Estimated by a model fitted to DFT

{"compound": "HfZrO4", "space_group": "Pc, monoclinic", "system": "Ag atom occupying a Zr lattice site paired with a C atom occupying a Zr lattice site, alloy with ordered site occupancy", "method": "ML-estimated HSE06", "remark": "shallow levels aren't counted", "transition level above valence band (-1/-2) [eV]": 1.76}